monoclinic V3GaO9 (No. 15), T = 300 K by ML-r2SCAN+U -> thermal diffusivity α (lattice only) 1.0 mm²/s
orthorhombic Mg4TeSe3 (No. 31), T = 300 K by ML-DFT (r2SCAN) -> thermal diffusivity α (lattice only) 7 mm²/s
rhombohedral Rh2Eu2Ca8SO17 (No. 167), T = 300 K by ML-DFT (r2SCAN) -> thermal diffusivity α (lattice only) 0.9 mm²/s
rhombohedral MnSr2Sb4O6F6 (No. 146), T = 300 K by ML-r2SCAN+U -> thermal diffusivity α (lattice only) 0.4 mm²/s
rhombohedral GaBr3 (No. 148), T = 300 K by ML-r2SCAN+U+rVV10 -> thermal diffusivity α (lattice only) 0.9 mm²/s
orthorhombic AlLi3SiO5 (No. 33), T = 300 K by ML-DFT (r2SCAN) -> thermal diffusivity α (lattice only) 5 mm²/s
cubic Ir2CoO4 (No. 227), T = 300 K by ML-r2SCAN+U -> thermal diffusivity α (lattice only) 16 mm²/s
Be2VCuPO8 (P-1), at 300 K by ML-DFT (r2SCAN) -> thermal diffusivity α (lattice only) 2.9 mm²/s
La10CrMo12O39 (I-4), at 300 K by ML-r2SCAN+U -> thermal diffusivity α (lattice only) 1.6 mm²/s
trigonal GaYTeO6 (No. 163), T = 300 K by ML-DFT (r2SCAN) -> thermal diffusivity α (lattice only) 4 mm²/s
monoclinic CaLaMgGa2Si3O13H (No. 11), T = 300 K by ML-DFT (r2SCAN) -> thermal diffusivity α (lattice only) 1.1 mm²/s
hexagonal Al2H3As3O9 (No. 176), T = 300 K by ML-DFT (r2SCAN) -> thermal diffusivity α (lattice only) 2.1 mm²/s
monoclinic Sn2Zn2Sb3As (No. 5), T = 300 K by ML-r2SCAN+rVV10 -> thermal diffusivity α (lattice only) 8 mm²/s
monoclinic AlInOS2 (No. 4), T = 300 K by ML-r2SCAN+rVV10 -> thermal diffusivity α (lattice only) 2.7 mm²/s
rhombohedral RhFeSr3O6 (No. 167), T = 300 K by ML-r2SCAN+U -> thermal diffusivity α (lattice only) 2.0 mm²/s
Cs2SeF6 (Fm-3m), at 300 K by ML-r2SCAN+rVV10 -> thermal diffusivity α (lattice only) 0.4 mm²/s
orthorhombic Bi2SnFr2 (No. 72), T = 300 K by ML-r2SCAN+rVV10 -> thermal diffusivity α (lattice only) 0.6 mm²/s
Sb6CrGe2S14 (P1), at 300 K by ML-DFT (r2SCAN) -> thermal diffusivity α (lattice only) 0.6 mm²/s
orthorhombic MnSrMgS3 (No. 62), T = 300 K by ML-r2SCAN+rVV10 -> thermal diffusivity α (lattice only) 1.2 mm²/s
triclinic Hg3V3Mn2GdO9 (No. 2), T = 300 K by ML-r2SCAN+U -> thermal diffusivity α (lattice only) 1.2 mm²/s
trigonal In2SnK2S6 (No. 147), T = 300 K by ML-r2SCAN+rVV10 -> thermal diffusivity α (lattice only) 1.2 mm²/s
trigonal RuBiCdO6 (No. 163), T = 300 K by ML-DFT (r2SCAN) -> thermal diffusivity α (lattice only) 1.9 mm²/s
orthorhombic GaLiK2As2 (No. 38), T = 300 K by ML-DFT (r2SCAN) -> thermal diffusivity α (lattice only) 1.5 mm²/s
hexagonal Na2S2 (No. 194), T = 300 K by ML-r2SCAN+rVV10 -> thermal diffusivity α (lattice only) 1.2 mm²/s